Estimated by a model fitted to DFT

Task: estimate the ML-predicted r2SCAN+rVV10 result for the Cu3Au-type PaIr3 (100)/rock-salt TbAs (100) interface.
Answer: work of separation 3.6 J/m²

Q: What does ML-predicted r2SCAN+rVV10 give for the hexagonal MoS2 (0001)/cubic Ge (111) interface?
A: The work of separation is 0.5 J/m².

Q: What does ML-predicted r2SCAN+rVV10 give for the cubic YB12 (100)/cubic NaCl (100) interface (remark: this method failed a lab check: work of separation)?
A: The work of separation is 0.4 J/m².

Q: What does ML-predicted r2SCAN+rVV10 give for the trigonal SrMg2As2 (0001)/hexagonal WSe2 (0001) interface?
A: The work of separation is 0.4 J/m².